Surrogate-model predictions

- β-gallium oxide, defect pair of a phosphorus-for-gallium substitution and a silicon-for-gallium substitution (P_Ga–Si_Ga): ML-HSE06 hybrid DFT binding energy of the complex (positive means attraction) for Fermi level at the host's own trapped hole's level -0.48 eV
- zinc-blende GaAs (F-43m), In on Ga's site next to Li on Ga's site: estimated HSE06 hybrid DFT binding energy of the complex (positive means attraction) for In_Ga[0] + Li_Ga[1−] → (In_Ga-Li_Ga)[1−] 0.04 eV
- hafnium oxide (Pca2_1, #29), defect pair of a fluorine-for-oxygen substitution and an iron-for-hafnium substitution (F_O–Fe_Hf): ML-predicted HSE06 hybrid DFT binding energy of the complex (positive means attraction) for F_O[1+] + Fe_Hf[1−] → (F_O-Fe_Hf)[0] 0.41 eV
- β-Si3N4 (P63/m), Be on Si's site next to Ge on Si's site: estimated HSE06 hybrid DFT binding energy of the complex (positive means attraction) for EF at the CBM -1.46 eV